a-GaNO3–GaN interface / ML-r²SCAN with hybrid band edges (remark: a learned potential made the glass; this method failed a lab check) / electron barrier 1.84 eV